Output of a DFT surrogate for known or invented materials (not first-principles results):

| Formula | Space group | System | Functional | Remark | Result |
|---|---|---|---|---|---|
| AISe (AgInSe₂) | I-42d | - | ML-GW (G0W0 from HSE06) | - | predicted energy band gap 1.2 eV |
| cubic HoN(100)/cubic InAs(110) | - | - | ML-r2SCAN+rVV10 | this method failed a lab check | interface separation energy 0.6 J/m^2 |
| MgCuAgAl | F-43m | - | ML-r2SCAN | - | bulk modulus B0 98 GPa |
| Ca₂Zn₂P₃ (100) surface | C2/m | from the bulk band edges | ML-HSE06 | - | VBM depth below vacuum 2.8 eV |